Estimates for ideal, clean interfaces

Q: What does ML-estimated r²SCAN+rVV10 give for the TaAs2(10-1)/PmPo(100) interface?
A: The separation work is 1.28 J m⁻².

Task: estimate the ML-estimated r²SCAN+rVV10 result for the Li2S(110)/PrOCl(001) interface.
Answer: separation work 0.28 J m⁻²

Q: What does ML-estimated r²SCAN+rVV10 give for Fe(110)/rock salt-type MgO(110) (remark: this method failed a lab check: a work of adhesion's change between two substrates)?
A: The ideal work of separation (W_sep) is 2.11 J m⁻².

Q: What does ML-estimated r²SCAN+rVV10 give for the BaPd(010)/HfRu(100) interface?
A: The separation work is 2.38 J m⁻².

Q: What does ML-estimated r²SCAN+rVV10 give for Cd(0001)/TiO2(101) (rutile type) (remark: this method failed a lab check: a work of adhesion's change between two substrates)?
A: The ideal work of separation (W_sep) is 0.58 J m⁻².

Q: What does ML-estimated r²SCAN+rVV10 give for the NiSb(10-10)/Ru(0001) interface?
A: The separation work is 2.44 J m⁻².

Q: What does ML-estimated r²SCAN+rVV10 give for the NdCd(110)/RuAl(110) interface?
A: The separation work is 3.21 J m⁻².

Task: estimate the ML-estimated r²SCAN+rVV10 result for I-42d CdSiAs2(110) on Fm-3m Rb2O(111).
Answer: separation work 0.39 J m⁻²

Q: What does ML-estimated r²SCAN+rVV10 give for the Co2Si(001)/Rh(110) interface?
A: The separation work is 5.33 J m⁻².

Task: estimate the ML-estimated r²SCAN+rVV10 result for the InTe(111)/SrWO4(001) interface (remark: this method failed a lab check: work of separation).
Answer: separation work 0.37 J m⁻²

Task: estimate the ML-estimated r²SCAN+rVV10 result for Zr(0001) on SnO2(101) (rutile structure) (remark: this method failed a lab check: a work of adhesion's change between two substrates).
Answer: ideal work of separation (W_sep) 6.05 J m⁻²

Q: What does ML-estimated r²SCAN+rVV10 give for the δ-NbN(100)/ZrAl3(001) interface?
A: The separation work is 2.24 J m⁻².

Q: What does ML-estimated r²SCAN+rVV10 give for Pnma SrSnO3(010) on Fm-3m MgO(100)?
A: The separation work is 2.41 J m⁻².

Task: estimate the ML-estimated r²SCAN+rVV10 result for the TmNiSb(110)/SnS(100) interface.
Answer: separation work 1.16 J m⁻²

Task: estimate the ML-estimated r²SCAN+rVV10 result for the PrH2(110)/Hf5Te4(110) interface.
Answer: separation work 1.1 J m⁻²

Task: estimate the ML-estimated r²SCAN+rVV10 result for the PtCoO2(01-12)/TaN(10-10) (P-6m2) interface.
Answer: separation work 2.4 J m⁻²

Q: What does ML-estimated r²SCAN+rVV10 give for P213 CoSi(110) on P21/c HfO2(11-1) (remark: this method failed a lab check: work of separation)?
A: The separation work is 1.02 J m⁻².

Task: estimate the ML-estimated r²SCAN+rVV10 result for Cmcm HfSi2(010) on I-42m Zr3GeO8(001) (remark: this method failed a lab check: work of separation).
Answer: separation work 3.3 J m⁻²

Q: What does ML-estimated r²SCAN+rVV10 give for the Nb5Te4(110)/NdGa2(0001) interface?
A: The separation work is 1.58 J m⁻².

Task: estimate the ML-estimated r²SCAN+rVV10 result for Fm-3m Ac(111) on P63/mmc PtSn(10-10).
Answer: separation work 2.28 J m⁻²

Q: What does ML-estimated r²SCAN+rVV10 give for the HfSiS(001)/KErTe2(10-11) interface (remark: this method failed a lab check: work of separation)?
A: The separation work is 0.21 J m⁻².

Task: estimate the ML-estimated r²SCAN+rVV10 result for the Ag2BaS2(0001)/Bi2O2Se(101) interface.
Answer: separation work 0.73 J m⁻²

Task: estimate the ML-estimated r²SCAN+rVV10 result for Pnnm Ti2Se(100) on Im-3m Ta(110).
Answer: separation work 3.85 J m⁻²

Task: estimate the ML-estimated r²SCAN+rVV10 result for the TlBiTe2(0001)/BaO2H2(001) interface.
Answer: separation work 0.46 J m⁻²